Output of a DFT surrogate for materials that may not exist (not first-principles results)

When Zr3CNO (C2/m) is calculated with ML-DFT (r2SCAN), the optical absorption per unit volume of a small spherical particle in water between 700 and 1350 nm is 3.5 μm²/μm³. When Co21Ge2C6 (Fm-3m) is calculated with ML-DFT (r2SCAN), the optical absorption per unit volume of a small spherical particle in water between 700 and 1350 nm is 4.6 μm²/μm³. When Ti2GaSn3 (Amm2) is calculated with ML-DFT (r2SCAN), the optical absorption per unit volume of a small spherical particle in water between 700 and 1350 nm is 4.0 μm²/μm³. We ran ML-DFT (r2SCAN) on La₂Pd₄In₅ (Fmmm) and found that its optical absorption per unit volume of a small spherical particle in water between 700 and 1350 nm is 5.9 μm²/μm³. We ran ML-DFT (r2SCAN) on Pr₂Rh₂SiC (Immm) and found that its optical absorption per unit volume of a small spherical particle in water between 700 and 1350 nm is 6.1 μm²/μm³. When Ti₃Cu₂Ag₆PtF₄ (R3̄m) is calculated with ML-DFT (r2SCAN), the optical absorption per unit volume of a small spherical particle in water between 700 and 1350 nm is 6.4 μm²/μm³. We ran ML-DFT (r2SCAN) on NbRu2 (Cmmm) and found that its optical absorption per unit volume of a small spherical particle in water between 700 and 1350 nm is 3.5 μm²/μm³. We ran ML-DFT (r2SCAN) on ZnAg6Sn2 (P4/mmm) and found that its optical absorption per unit volume of a small spherical particle in water between 700 and 1350 nm is 2.7 μm²/μm³.